Estimates for ideal, clean interfaces

a Pd(100)/YFeO3(001) junction was studied in ML-estimated r2SCAN+rVV10 (remark: this method failed a lab check: work of separation), where its separation work equals 1.84 J m⁻².